These calculated values have been blurred a little, so none is exact

1. alpha-Al2O3, nearest-neighbour pair of Zn at a site normally held by Al and a single Cu interstitial: approximate HSE06 (remark: Zn_Al–Cu_i can rearrange into a lower defect) binding energy (positive if they attract) (Zn_Al(-1) + Cu_i(+1) → Zn_Al–Cu_i(0)) 1.01 eV
2. monoclinic HfO2 (space group P21/c), Ba on the Hf sublattice in the first coordination shell of a single F interstitial: approximate HSE06 (remark: Ba_Hf–F_i can rearrange into a lower defect) thermodynamic 0/-1 level above the valence band 0.99 eV
3. 4H-SiC (space group P63mc), Sc_Si-V_Si complex: approximate HSE06 (remark: Sc_Si–v_Si(-2) can rearrange into a lower defect; Sc_Si–v_Si(-3) can rearrange into a lower defect; Sc_Si–v_Si can rearrange into a lower defect) -2/-3 thermodynamic level (from VBM) 2.64 eV
4. monoclinic ZrO2, N on O's site next to Nb on Zr's site: approximate HSE06 (remark: N_O–Nb_Zr(+5) may not be converged) binding energy (positive if they attract) (N_O(+4) + Nb_Zr(+1) → N_O–Nb_Zr(+5)) -0.83 eV